Machine-learning estimates, not calculations

crystal; functional; remark; interfacial work of separation [J/m2]
NaBiO3 (0001)/SiSe2 (100) junction; ML-r2SCAN+rVV10; -; 0.16
Sb (0001)/NiTe2 (0001) junction; ML-r2SCAN+rVV10; -; 0.39
V(110) on RhSi(001) (FeSi structure); ML-r2SCAN+rVV10; this method has passed no lab check, and failed one on pairs that react; 4.4
NdCd (110)/Co2B (101) junction; ML-r2SCAN+rVV10; -; 3.2
NbSb2 (001)/ScTaO4 (010) junction; ML-r2SCAN+rVV10; this method failed a lab check: work of separation; 1.24
K3OI (110)/YNiBi (110) junction; ML-r2SCAN+rVV10; -; 0.27
TiAl (001)/InGaN2 (010) [wurtzite (10-10)] junction; ML-r2SCAN+rVV10; this method failed a lab check: work of separation; 3.73
Fm-3m Pt(110) on Pmn21 Ag3PS4(010); ML-r2SCAN+rVV10; this method failed a lab check: work of separation; 1.82
NdGa2 (0001)/LaRh2 (110) junction; ML-r2SCAN+rVV10; -; 3.39
hexagonal NbN (10-10)/Au (111) junction; ML-r2SCAN+rVV10; -; 1.42
Fm-3m SrS(100) on Cmcm SnSe(111); ML-r2SCAN+rVV10; -; 0.46
P4/mmm TiAl(001) on I-42m Cu2CdSiTe4(001); ML-r2SCAN+rVV10; this method failed a lab check: work of separation; 2.64
PdGa (111)/LaPb3 (100) junction; ML-r2SCAN+rVV10; -; 2.26
Ir3Ge7 (110)/Cr (100) junction; ML-r2SCAN+rVV10; -; 3.1
CoSi2 (111)/MoP (10-11) junction; ML-r2SCAN+rVV10; -; 3.14
TaN (11-20) (P-6m2)/TeO3 (01-12) junction; ML-r2SCAN+rVV10; this method failed a lab check: work of separation; 5.78
Cu2O (110)/CdCN2 (01-12) junction; ML-r2SCAN+rVV10; -; 1.03
tetragonal YSi2 (001)/Ti2AlC (0001) junction; ML-r2SCAN+rVV10; -; 3.74
Ti3Ge (101)/ScAl3 (111) junction; ML-r2SCAN+rVV10; -; 2.9
P6222 NbSi2(0001) on Pm-3m CuAu3(111); ML-r2SCAN+rVV10; -; 2.95
Fm-3m InTe(110) on R-3m ScAlCO(01-12); ML-r2SCAN+rVV10; this method failed a lab check: work of separation; 0.69
Au (100)/Cu (100) junction; ML-r2SCAN+rVV10; -; 3.11
Pmmn CuTe(001) on P63mc PbI2(0001) [4H polytype]; ML-r2SCAN+rVV10; this method failed a lab check: work of separation; 0.2
Cu3VS4 (110)/BaF2 (110) junction; ML-r2SCAN+rVV10; -; 0.63
Ta2Ni (110)/LiNbO2 (0001) junction; ML-r2SCAN+rVV10; this method failed a lab check: work of separation; 1.46
Os (0001)/MgF2 (101) junction; ML-r2SCAN+rVV10; this method failed a lab check: work of separation; 0.92
SnF4 (001)/Cu3VSe4 (100) junction; ML-r2SCAN+rVV10; -; 0.47
Ru (10-10)/Nb3B2 (111) junction; ML-r2SCAN+rVV10; -; 5.96
P4/nmm TaMoN(001) on P42/mmc PtS(001); ML-r2SCAN+rVV10; this method failed a lab check: work of separation; 1.14
Pm-3m VTc(110) on Immm Nb3B4(001); ML-r2SCAN+rVV10; -; 4.74
Pm-3m VTc(100) on Fd-3m LuIr2(111); ML-r2SCAN+rVV10; -; 5.19
Zn (10-10)/tetragonal MoO2 (100) junction; ML-r2SCAN+rVV10; -; 1.09